Machine-learning estimates, not calculations

| Crystal | Theory | Remark | Ideal work of separation [J m-2] |
|---|---|---|---|
| LaMg2(111)/Hf2Ge(211) junction | estimated r2SCAN+rVV10 | - | 2.32 |
| HfRu(100)/LaBr3(11-20) junction | estimated r2SCAN+rVV10 | this method failed a lab check: work of separation | 0.92 |
| MnF2(100)/Cs2HgO2(001) junction | estimated r2SCAN+rVV10 | - | 0.29 |
| P63/mmc Cr2AlC(0001) on F-43m GaSb(110) | estimated r2SCAN+rVV10 | this method failed a lab check: work of separation | 2.82 |
| NiSi2(110)/VIr3(111) junction | estimated r2SCAN+rVV10 | - | 4.19 |
| ZrSiSe(001)/MgSiAs2(001) junction | estimated r2SCAN+rVV10 | this method failed a lab check: work of separation | 0.5 |
| Yb3Si5(10-11)/Ti9Se2(010) junction | estimated r2SCAN+rVV10 | - | 1.91 |
| Y2BiO2(001)/LiAlSi(100) junction | estimated r2SCAN+rVV10 | this method failed a lab check: work of separation | 2.32 |
| Pm-3m HoRh(110) on P212121 BaSiO3(001) | estimated r2SCAN+rVV10 | this method failed a lab check: work of separation | 1.26 |
| Fm-3m Xe(110) on P4/nmm AcOCl(001) | estimated r2SCAN+rVV10 | - | 0.15 |
| AlSb(111)A/hexagonal CdSe(0001)B junction | estimated r2SCAN+rVV10 | - | 1.67 |
| Os(0001)/BaMg2Sb2(10-11) junction | estimated r2SCAN+rVV10 | this method failed a lab check: work of separation | 1.73 |
| Sr2Nb5O9(001)/InGaO3(11-20) junction | estimated r2SCAN+rVV10 | this method failed a lab check: work of separation | 2.25 |
| Pb3O4(100)/cubic C(110) junction | estimated r2SCAN+rVV10 | - | 2.2 |
| FeNi3(110)/Nb3B2(100) junction | estimated r2SCAN+rVV10 | - | 4.41 |
| Pnma IrGe(011) on I4/mcm Fe2B(001) | estimated r2SCAN+rVV10 | - | 3.3 |